Machine-learning estimates, not calculations

formula	space group	system	method	remark	result
molybdenite (MoS2)	P63/mmc	Zn_Mo substitutional defect directly beside the B-on-Mo substitution	ML-predicted HSE06	shallow levels aren't counted	energy of the -2/-3 transition above the valence band top 1.05 eV
c-Si	-	first-neighbour pair formed by an interstitial Ni atom and one Mn atom in an interstitial position	ML-HSE06	shallow levels aren't counted	(+1/0) level measured from the valence band maximum 0.94 eV
hexagonal La2O3	P-3m1	Br-on-O substitution adjacent to Cl on the O sublattice	ML-estimated HSE06	shallow levels aren't counted	energy of the 0/-1 transition above the valence band top 5.07 eV
diamond (C)	-	K at an interstitial site and a vacant C site on neighbouring sites	surrogate HSE06	shallow levels aren't counted	transition level above valence band (0/-1) 2.46 eV
4H-SiC	-	nearest-neighbor pair of interstitial F and Cd replacing a Si atom	ML-HSE06	shallow levels aren't counted	location of ε(-1/-2) above the valence band edge 1.83 eV
zinc-blende SiGe	-	Al atom occupying a Si site paired with a vacancy on the Ge site, an ordered alloy	ML-HSE06	shallow levels aren't counted	energy of the 0/-1 transition above the valence band top 0.15 eV
rutile SnO2	P42/mnm	potassium in place of one tin atom paired with a beryllium atom at an interstitial site	ML-HSE06	shallow levels aren't counted	thermodynamic charge transition level (+1/0) from the valence band 0.42 eV
cubic AlAs	-	1NN complex of the Ag_Al substitutional defect with Zn occupying one Al site	ML-predicted HSE06	shallow levels aren't counted	ε(-2/-3) referenced to the valence band edge 1.57 eV
zinc-blende InP	F-43m	Ga_P-Mo_In pair	ML-HSE06	shallow levels aren't counted	transition level above valence band (0/-1) 1.13 eV
alpha-SnO	P4/nmm	single Mn interstitial directly beside the Ga-on-Sn substitution	ML-predicted HSE06	shallow levels aren't counted	thermodynamic charge transition level (+2/+1) from the valence band 0.39 eV
crystalline InGaZnO4, with Ga and Zn ordered in rows	-	P on O's site next to Si on Ga's site	ML-predicted HSE06	shallow levels aren't counted	location of ε(+2/+1) above the valence band edge 1.61 eV
wurtzite AlN	-	V_N-Co_i pair	ML-HSE06	shallow levels aren't counted	(+1/0) level measured from the valence band maximum 3.59 eV
cubic Y2O3	-	La on Y's site next to Sn on Y's site	ML-estimated HSE06	shallow levels aren't counted	energy of the -1/-2 transition above the valence band top 5.38 eV
monoclinic HfO2	P21/c	Ag_Hf-C_O complex	surrogate HSE06	shallow levels aren't counted	+5/+4 charge-state transition energy above the VBM 1.03 eV
wurtzite GaN	-	nearest-neighbour configuration of Hf on the Ga sublattice and a single Cl interstitial	ML-estimated HSE06	shallow levels aren't counted	+2/+1 level, VBM-referenced 1.8 eV
anatase TiO2	-	Sr on Ti's site next to interstitial C	ML-HSE06	shallow levels aren't counted	transition level above valence band (+3/+2) 0.8 eV
wurtzite ZnO	P63mc	one As atom in place of a host O atom in the first coordination shell of one P atom in place of a host O atom	estimated HSE06	shallow levels aren't counted	thermodynamic +2/+1 level above the valence band 0.9 eV
α-quartz SiO2	P3221	Sr on the Si site beside Hf substituting for Si	estimated HSE06	shallow levels aren't counted	-1/-2 ionization level above the VBM 3.61 eV
rutile GeO2	-	interstitial Cu next to interstitial N	ML-estimated HSE06	shallow levels aren't counted	location of ε(+1/0) above the valence band edge 2.32 eV
cubic BN	-	single Zn atom replacing B next to Cl occupying one N site	surrogate HSE06	shallow levels aren't counted	thermodynamic +1/-1 level above the valence band 5.53 eV
HfZrO4	Pc	Sr on Hf's site next to interstitial Fe, an ordered alloy	ML-HSE06	shallow levels aren't counted	transition level above valence band (+3/+2) 0.45 eV
zinc-blende GaSb	-	Zn-on-Ga substitution directly beside the Lu-on-Ga substitution	ML-predicted HSE06	shallow levels aren't counted	location of ε(0/-1) above the valence band edge 0.05 eV
Si2N2O	Cmc21	Be_Si-Mg_Si pair	ML-predicted HSE06	shallow levels aren't counted	ε(-2/-3) referenced to the valence band edge 2.82 eV
beta-Ga2O3	C2/m	Ba on Ga's site next to interstitial Cr	surrogate HSE06	shallow levels aren't counted	+3/+2 thermodynamic level (from VBM) 0.39 eV
zinc-blende CdTe	-	one Ni atom in an interstitial position in the first coordination shell of B substituting for Cd	estimated HSE06	shallow levels aren't counted	position of the +3/+2 level above the VBM 0.07 eV
tungstenite (WS2)	P63/mmc	Cr at an interstitial site with O on the S sublattice as its nearest neighbour	ML-predicted HSE06	shallow levels aren't counted	ε(+1/0) above the valence band maximum 1.27 eV
monoclinic ZrO2	P21/c	one Y atom in place of a host Zr atom adjacent to the Cu interstitial	ML-predicted HSE06	shallow levels aren't counted	+1/0 level, VBM-referenced 2.59 eV
α-Al2O3	-	S_O-Zn_Al pair	ML-estimated HSE06	shallow levels aren't counted	0/-1 thermodynamic level (from VBM) 2.35 eV
rhombohedral perovskite LaAlO3	-	Y_La substitutional defect immediately neighbouring Si on the O sublattice	surrogate HSE06	shallow levels aren't counted	E(0/-1) − E_VBM 3.32 eV
HfSiO4	I41/amd	complex of Ga in place of one Si atom and Mo replacing a Si atom	ML-HSE06	shallow levels aren't counted	E(+2/+1) − E_VBM 0.19 eV
diamond-cubic Ge	Fd-3m	nearest-neighbor pair of magnesium substituting for germanium and magnesium at a germanium site	ML-predicted HSE06	shallow levels aren't counted	ε(-2/-3) above the valence band maximum 0.53 eV
zinc-blende BAs	-	Be on B's site next to Na on B's site	surrogate HSE06	shallow levels aren't counted	E(0/-1) − E_VBM 0.33 eV